Compound & Space group & Method & Imaginary part of the interband dielectric function at 5 eV \\
\hline
Ba4ZnSi3 & No. 25 & ML-r2SCAN & 5.5 \\
Mn3Zn8Fe4CoPt4 & No. 1 & ML-r2SCAN & 7.4 \\
Mo6InSi & Pm-3 & ML-r2SCAN & 12 \\
Sr2Rh4Sn3 & No. 64 & ML-r2SCAN & 5.8 \\
La2PtSi3 & No. 69 & ML-r2SCAN & 9 \\
In2AuZn4Si3 & No. 115 & ML-r2SCAN & 5.2 \\
Sr24Mg4ZnPt & No. 69 & ML-r2SCAN & 1.9 \\
ordered In0.5Al0.5Ru3 & No. 38 & ML-r2SCAN & 9 \\
PuIrGe2 & No. 71 & ML-r2SCAN & 11 \\
Sr2Pd2BiSb & No. 187 & ML-r2SCAN+rVV10 & 6.0 \\
Hf4AuAl12 & No. 229 & ML-r2SCAN & 11 \\
ZnInTe & Pc & ML-r2SCAN & 6.3 \\
CaZn9Ni2 & I41/amd & ML-r2SCAN & 5.0 \\
BaIr5In2 & No. 71 & ML-r2SCAN & 6.2 \\
Al3RhCo & No. 63 & ML-r2SCAN & 11 \\
Y2AgSn3 & No. 69 & ML-r2SCAN & 7.0 \\